Neural-network predictions for real and hypothetical materials (not calculations).

- hexagonal strontium chloride (P63mc): ML-r2SCAN+rVV10 and r2SCAN maximum effective transverse piezoelectric coefficient e31,f 0.320 C/m2
- cubic In3(PO4)2 (I-43d): ML-DFT (r2SCAN) maximum effective transverse piezoelectric coefficient e31,f 1.76 C/m2
- monoclinic sodium iron gallium oxide (NaFeGa4O8) (Cm): ML-r2SCAN+U and HSE06 maximum effective transverse piezoelectric coefficient e31,f 0.57 C/m2
- monoclinic RbWOBr4 (C2): ML-DFT (r2SCAN) maximum effective transverse piezoelectric coefficient e31,f 0.251 C/m2
- orthorhombic ordered CdSn0.5Si0.5P2 (F222): ML-DFT (r2SCAN) maximum effective transverse piezoelectric coefficient e31,f 0.133 C/m2
- tetragonal ordered MgGe0.5Sn0.5P2 (I-4): ML-DFT (r2SCAN) maximum effective transverse piezoelectric coefficient e31,f 0.147 C/m2
- ZnSnSb2O6 (P1): ML-DFT (r2SCAN) maximum effective transverse piezoelectric coefficient e31,f 2.89 C/m2
- RhPSe (P213): ML-DFT (r2SCAN) maximum effective transverse piezoelectric coefficient e31,f 0.200 C/m2
- tetragonal ordered Sr0.5Ca0.5WO4 (I-4m2): ML-DFT (r2SCAN) maximum effective transverse piezoelectric coefficient e31,f 0.064 C/m2
- MgAl2Se4 (I-4): ML-DFT (r2SCAN) maximum effective transverse piezoelectric coefficient e31,f 0.219 C/m2
- triclinic SbAu2SiSeS3 (P1): ML-r2SCAN+rVV10 and r2SCAN maximum effective transverse piezoelectric coefficient e31,f 0.39 C/m2
- SnF4 (Fdd2): ML-r2SCAN and HSE06 maximum effective transverse piezoelectric coefficient e31,f 0.227 C/m2
- orthorhombic Li8Mg5ScH24N15 (C2221): ML-DFT (r2SCAN) maximum effective transverse piezoelectric coefficient e31,f 0.067 C/m2
- tetragonal beryllium cadmium tin arsenide (BeCdSn2As4) (I-4): ML-r2SCAN+rVV10 and r2SCAN maximum effective transverse piezoelectric coefficient e31,f 0.080 C/m2
- Li2Ga2TeSe3 (C2): ML-DFT (r2SCAN) maximum effective transverse piezoelectric coefficient e31,f 0.139 C/m2
- tetragonal Zr3Co4Sb2As2 (I-42m): ML-DFT (r2SCAN) maximum effective transverse piezoelectric coefficient e31,f 0.199 C/m2
- tetragonal strontium titanium nitride (SrTiN2) (I-42d): ML-DFT (r2SCAN) maximum effective transverse piezoelectric coefficient e31,f 2.37 C/m2
- beta′-gadolinium molybdate: ML-DFT (r2SCAN) maximum effective transverse piezoelectric coefficient e31,f 0.200 C/m2
- Ca5Ti3Si15Sn2O45 (P-6c2): ML-DFT (r2SCAN) maximum effective transverse piezoelectric coefficient e31,f 0.182 C/m2
- monoclinic titanium iridium antimonide (TiIrSb) (Cc): ML-DFT (r2SCAN) maximum effective transverse piezoelectric coefficient e31,f 1.24 C/m2
- hexagonal scandium cadmium aluminum sulfide (Sc3CdAlS7) (P63): ML-DFT (r2SCAN) maximum effective transverse piezoelectric coefficient e31,f 0.37 C/m2
- rhombohedral Sr3VAgP2Pb3Se12 (R3): ML-r2SCAN+rVV10 and r2SCAN maximum effective transverse piezoelectric coefficient e31,f 0.82 C/m2
- monoclinic Cu2VO3(SbO4) (Cm): ML-r2SCAN and HSE06 maximum effective transverse piezoelectric coefficient e31,f 0.52 C/m2
- Zn2SeS (P3m1): ML-r2SCAN+rVV10 and r2SCAN maximum effective transverse piezoelectric coefficient e31,f 0.135 C/m2
- hexagonal strontium aluminate (P63): ML-DFT (r2SCAN) maximum effective transverse piezoelectric coefficient e31,f 0.189 C/m2
- monoclinic calcium lanthanum yttrium oxide (Ca3La2YO9) (C2): ML-r2SCAN+U and HSE06 maximum effective transverse piezoelectric coefficient e31,f 0.38 C/m2
- tetragonal CdZnSiSe4 (I-4): ML-r2SCAN+rVV10 and r2SCAN maximum effective transverse piezoelectric coefficient e31,f 0.197 C/m2
- monoclinic Pb4GeO6 (Cc): ML-DFT (r2SCAN) maximum effective transverse piezoelectric coefficient e31,f 0.50 C/m2
- cubic ordered ZnTe0.75Se0.25 (P-43m): ML-r2SCAN+rVV10 and r2SCAN maximum effective transverse piezoelectric coefficient e31,f 0.0291 C/m2
- Ba3(PO4)2 (I-43d): ML-DFT (r2SCAN) maximum effective transverse piezoelectric coefficient e31,f 0.153 C/m2
- SrB2S4 (Cc): ML-DFT (r2SCAN) maximum effective transverse piezoelectric coefficient e31,f 0.54 C/m2
- rhombohedral calcium stannate (R3c): ML-r2SCAN+U and PBEsol+U maximum effective transverse piezoelectric coefficient e31,f 0.67 C/m2